All values below are estimates from a machine-learned model of what the named method would give, not calculations or measurements. Some random noise has been added.

We consider substitutional Te at the boundary between Ge(001) and a film of Os (hcp) (remark: an idealized interface), for which the ML-estimated r2SCAN interface segregation energy (referenced to the dopant inside the semiconductor, negative if the best interface site attracts it) is -2.0 eV.
Within ML-estimated r2SCAN, the segregation energy (minimum dopant energy over interface sites minus its energy within the semiconductor) for the Sc interstitial at the boundary between Si(001) and a film of ZrIr2 (relaxed from COD 1522490) (remark: an idealized interface) comes to -1.7 eV.
ML-estimated r2SCAN bulk-to-interface transfer energy (dopant energy at the best interface site minus that in the semiconductor) for an extra H atom between lattice sites at the interface of Si(110) with an overlayer of Er3Si5 (remark: an idealized interface): about -1.4 eV.
For one Pt atom in an interstitial position where Ti meets Si(110) (remark: an idealized interface), we find the ML-estimated r2SCAN segregation energy per atom (most stable interface position minus a position inside the semiconductor) to be -3.5 eV.
In the case of Bi at a site normally held by Ge at the buried interface of W (bcc)-covered Ge(111) (remark: an idealized interface), the minimum segregation energy (interface minus semiconductor interior, at the most favourable site) from ML-estimated r2SCAN is about -1.4 eV.
Here the bulk-to-interface segregation energy for a single Co interstitial at the interface between BaGe6 (relaxed from COD 4341768) and Si(110) (remark: an idealized interface) is given by ML-estimated r2SCAN as about -1.15 eV.
Result for Na at an interstitial site at the interface of SiGe(001) with an overlayer of V5Si3 (remark: an idealized interface), ML-estimated r2SCAN level, segregation energy per dopant atom: -1.4 eV.
The ML-estimated r2SCAN value of the minimum segregation energy (interface minus semiconductor interior, at the most favourable site) for the W interstitial at the plane of contact between amorphous Zn0.7Zr0.3O1.3 and Si(001) (remark: an idealized interface; a learned potential made the glass) is about -0.2 eV.
As for a substitutional C atom where NbGe2 meets Si(001) (remark: an idealized interface), the segregation energy (best interface site versus semiconductor bulk, negative values favour pile-up) with ML-estimated r2SCAN comes out at -0.69 eV.
According to ML-estimated r2SCAN, the interface segregation energy (lowest-energy interface site minus semiconductor bulk site) for an interstitial vanadium atom located at the Si(110)/TiAl2 boundary (remark: an idealized interface) equals -2.0 eV.
This section concerns substitutional P on the Ge site placed at the Hf2Ga3-on-Ge(111) interface (remark: an idealized interface), whose solute segregation energy (energy with the dopant at its preferred interface site less that with it in the semiconductor) in ML-estimated r2SCAN is about -1.4 eV.
With the ML-estimated r2SCAN functional, the segregation energy (negative when the best interface site is more stable than a site inside the semiconductor) for the Cr interstitial at the interface that Si(001) forms with Ir (fcc) (remark: an idealized interface) works out to -2.0 eV.
Density functional theory with ML-estimated r2SCAN puts the segregation energy for a single Li interstitial placed at the LaGa2 (relaxed from COD 8101139)-on-Si(110) interface (remark: an idealized interface) at 0.0 eV.
ML-estimated r2SCAN puts the segregation energy (best interface site versus semiconductor bulk, negative values favour pile-up) for In at a site normally held by Si at the interface of Si(001) with an overlayer of VH2 (relaxed from COD 1538936) (remark: an idealized interface) at about -1.8 eV.
The value we adopt for the ML-estimated r2SCAN interface segregation energy of one S atom in an interstitial position at the buried interface of V3Ge-covered Si(111) (remark: an idealized interface) is -1.4 eV.
Property: energy of segregation (dopant at the optimal interface site minus dopant in the semiconductor); system: the Ru_i defect at the interface of C49-TiSi2 (C49) on SiGe(001) (remark: an idealized interface); ML-estimated r2SCAN value: -2.4 eV.
